crystal, theory, minimum distance across the interface d_min [Å]
Fe3Al2Si3(001) [P-1]/TaO2(100) [P42/mnm], ML-r2SCAN+rVV10, 1.77
Pnnm CuSe2(101) on P63/mmc BN(0001), ML-r2SCAN+rVV10, 3.36
MgV2O6(001) [C2/m]/ZrO2(001) [P42/nmc], ML-r2SCAN+rVV10, 1.90
"Cu3Au(111) [Pm-3m]/PtSi(011) [Pnma], lattice match 3", ML-r2SCAN+rVV10, 2.28